Estimated by a model fitted to DFT

θ-Al2O3, vacancy-assisted diffusion of substitutional selenium on oxygen sites, q=0 | ML-estimated r²SCAN | migration barrier 4.16 eV
monoclinic HfO2 (P21/c), P on O's site next to Y on Hf's site | ML-HSE | E_b (> 0 is attractive) for Fermi level at the host's own trapped hole's level 1.29 eV
cubic In2O3, scandium–calcium complex (Sc_In–Ca_In) | ML-HSE | E_b (> 0 is attractive) for (Ca_In-Sc_In)′ formed from Ca_In′ + Sc_In^× 0.06 eV
alpha-quartz SiO2, silicon–iron complex (Si_O–Fe_Si) | ML-predicted HSE | E_b (> 0 is attractive) for (Fe_Si-Si_O)′′′ formed from Fe_Si′ + Si_O′′ -0.49 eV
3C-SiC, cobalt diffusing interstitially, q=+2 | ML-estimated r²SCAN | migration barrier 2.2 eV
baddeleyite (ZrO2), vacancy–carbon complex (V_Zr–C_Zr) | ML-estimated HSE (remark: shallow levels aren't counted) | trap level E_t − E_v (−/2−) 1.85 eV
Si, scandium diffusing interstitially, q=+3 | ML-estimated r²SCAN | migration barrier 1.41 eV
GeO2 (P42/mnm), vanadium migration by the interstitial mechanism, rutile, charge +4 | ML-estimated HSE | migration barrier 0.83 eV
ZrSiO4 (I41/amd), vacancy of Zr next to interstitial Ni | ML-predicted HSE (remark: shallow levels aren't counted) | trap level E_t − E_v (3−/4−) 5.78 eV
ordered ferroelectric HfZrO4, silicon diffusing interstitially, q=0 | estimated r²SCAN | migration barrier 1.07 eV
orthorhombic YF3, vacancy-assisted diffusion of substitutional bromine on fluorine sites, q=+1 | surrogate HSE | migration barrier 1.3 eV
zinc-blende ZnS, vacancy-assisted diffusion of substitutional bromine on sulfur sites, q=+1 | ML-HSE | migration barrier 2.73 eV